At the ML-hybrid DFT (HSE06) level, non-crystalline Si–Mg–La–Ti–O–N (17.8 at.% Si, 10.4 at.% Mg, 10.4 at.% La, 2.9 at.% Ti, 41 at.% O and 17.6 at.% N) (remark: a learned potential made the glass) shows an estimated gap with tail states of 3.7 eV.
According to ML-hybrid DFT (HSE06), amorphous Si51Al45Ag4 oxide (remark: a learned potential made the glass) has an estimated gap with tail states of 5.4 eV.